# Values estimated by a neural network

ML-HSE06 + SOC run on AlxGa1−xAs (x = 0.1875)/HgxZn1−xS (x = 0.125) heterostructure, strained to Si0.75Ge0.25 (001) finished: predicted first layer's gap = 1.48 eV